These calculated values have been blurred a little, so none is exact.

With exchange and correlation described by approximate DFT-r2SCAN, the pair binding energy ((V_{Si}-H_{i})[3-] from V_{Si}[4-] + H_{i}[1+], > 0 is attractive) for a vacancy–H defect pair (V_{Si}–H_{i}) in zircon (ZrSiO4) (remark: v_Si can rearrange into a lower defect) is 3.7 eV.
For reference, the approximate PBE0 charge-state transition level (2-/1-) referenced to the VBM for Ca on Hf's site next to Ca on Hf's site in monoclinic HfO2 (P21/c) (remark: the host may rearrange around Ca_Hf–Ca_Hf(-1); the host may rearrange around Ca_Hf–Ca_Hf(-2)) is 1.65 eV.
Within the approximate DFT-HSE06 approximation, the pair binding energy (Fermi level at the conduction band minimum, > 0 is attractive) for a N–vacancy defect pair (N_{Te}–V_{Zn}) in zinc telluride (ZnTe) (F-43m) (remark: N_Te–v_Zn can rearrange into a lower defect) takes the value -1.73 eV.
At the approximate DFT-HSE06 level, the metastable charge-state transition level (1+/2+) referenced to the VBM for a substitutional N impurity at the O site (N_{O}) in rutile tin(IV) oxide (P42/mnm) is 0.47 eV.
Next is S substituting for Si in the film (site 8, 5 Ti and 3 Si neighbors) of the amorphous Ti0.50Si0.50/Si contact (wide sample 9), where approximate r2SCAN (VASP, relaxed, k points: 3) puts the bulk-to-site segregation energy at -1.9 eV.
Approximate DFT-HSE06 pair binding energy (Fermi level at the valence band maximum, > 0 is attractive) for La on Al's site next to Y on Al's site in alpha-Al2O3 (R-3c): about -0.12 eV.
The approximate DFT-r2SCAN result for the bulk-to-interface segregation energy ΔE_seg (In0.25Ga0.75As bulk reference) of substitutional Al on the Ga or In site at the In0.25Ga0.75As/GaAs(001) heterointerface (1.56×10¹⁴ atoms/cm²) is about 0.03 eV.
The approximate DFT-r2SCAN value of the pair binding energy ((V_{As}-V_{B})[0] from V_{As}[1+] + V_{B}[1-], > 0 is attractive) for an arsenic–boron divacancy (V_{As}–V_{B}) in cubic boron monoarsenide (remark: v_As–v_B can rearrange into a lower defect; v_As(+1) can rearrange into a lower defect) is 2.14 eV.
Here the conduction-band offset (top layer minus the bottom layer) for MgBr2/MoS2 bilayer is given by approximate r2SCAN+rVV10 with HSE06 band edges as 2.62 eV.
Q: What is the approximate DFT-HSE06 metastable charge-state transition level (2-/1-) under the CBM for Al on Zr's site next to Al on Zr's site in monoclinic ZrO2 (P21/c)? A: about 3.98 eV.
At the approximate DFT-r2SCAN level, the bulk-to-interface segregation energy ΔE_seg (Si0.75Ge0.25 bulk reference) for Bi substituting for Ge or Si at the Si/Si0.75Ge0.25(001) interface (1.66×10¹⁴ atoms/cm²) (remark: the alloy is an ordered stand-in) is about 0.0 eV.
In the approximate DFT-r2SCAN description of Al2O3 with a crystalline Zr3TiC4 metal gate, interfacial oxygen 7 nm⁻² (remark: a learned potential made the glass), the unrelaxed work of adhesion is 2.23 J/m^2.
Question: For phosphorus occupying the germanium site at the interface of GaAs grown on (110)-oriented germanium (1.46×10¹⁴ atoms/cm²), what is the energy difference ΔE (substitutional site in the 2nd Ge atomic plane minus main interfacial site) in approximate DFT-HSE06? Answer: 0.11 eV.
The value we adopt for the approximate r2SCAN (VASP, on a learned potential's structure, coarse mesh) segregation energy normalized by the number of defects of the Ru (20-21) grain boundary with O at interstitial site 1 is -1.2 eV.
If approximate DFT-r2SCAN is used for an interstitial chlorine impurity at the film-substrate interface of Si0.5Ge0.5 on Si(110) (1.19×10¹⁴ atoms/cm²) (remark: the alloy is an ordered stand-in), the resulting bulk-to-interface segregation energy ΔE_seg (Si0.5Ge0.5 bulk reference) is 0.07 eV.
For HfS3/MoSi2N4 bilayer (remark: this method failed a lab check: barrier for holes), the valence-band offset (bottom layer minus the top layer) at the approximate r2SCAN+rVV10 with HSE06 band edges level of theory is 0.78 eV.
Turning to substitutional Mg on the Al or Ga site at the AlN/GaN(0001) heterointerface (2.85×10¹⁴ atoms/cm²), the approximate DFT-r2SCAN bulk-to-interface segregation energy ΔE_seg (GaN bulk reference) amounts to about -0.06 eV.
